Machine-learning estimates, not calculations

With surrogate r2SCAN, we obtain for the Mn_Ga–V_Ga complex in the +1 charge state in GaAs (F-43m) (zinc-blende) a kinetic barrier to long-range diffusion of 2.14 eV.
With ML-predicted HSE06, we obtain for Be on Al's site next to Re on Al's site in rhombohedral LaAlO3 (remark: shallow levels aren't counted) a (-1/-2) level measured from the valence band maximum of 4.8 eV.